Values estimated by a neural network for possibly hypothetical materials (not calculations)

Pt3Te4/SiGe(001) Schottky contact
functional: ML-r²SCAN with HSE06 band edges
remark: this method failed a lab check
p-SBH: 0.2 eV

VB/ZnO(000-1) Schottky contact
functional: ML-r²SCAN with HSE06 band edges
remark: this method failed a lab check
p-SBH: 2.5 eV

ScAg/InGaP2(110) Schottky contact
functional: ML-r²SCAN with HSE06 band edges
remark: this method failed a lab check
p-SBH: 1.1 eV

MgLa/AlN(0001) Schottky contact
functional: ML-r²SCAN with HSE06 band edges
remark: this method failed a lab check
p-SBH: 3.3 eV

YAu/AlP(110) Schottky contact
functional: ML-r²SCAN with HSE06 band edges
remark: this method failed a lab check
p-SBH: 1.8 eV

NiAl/ZnO(000-1) Schottky contact
functional: ML-r²SCAN with HSE06 band edges
remark: this method failed a lab check
p-SBH: 2.6 eV

TaAl3/α-Ga2O3(0001) Schottky contact
functional: ML-r²SCAN with HSE06 band edges
remark: this method failed a lab check
p-SBH: 4.8 eV

PdSb2/ZnO(0001) Schottky contact
functional: ML-r²SCAN with HSE06 band edges
remark: this method failed a lab check
p-SBH: 2.7 eV

ReO3 on Si(110)
functional: ML-r²SCAN with HSE06 band edges
remark: this method failed a lab check
p-SBH: 0.7 eV

Sb/AlGaN2(0001) Schottky contact
functional: ML-r²SCAN with HSE06 band edges
remark: this method failed a lab check
p-SBH: 3.0 eV

TaNi2 on Si(110), with segregated Ga
functional: ML-r²SCAN with HSE06 band edges
remark: this method failed a lab check
p-SBH: 0.6 eV

YRh5/Si(001) Schottky contact
functional: ML-r²SCAN with HSE06 band edges
remark: this method failed a lab check
p-SBH: 0.6 eV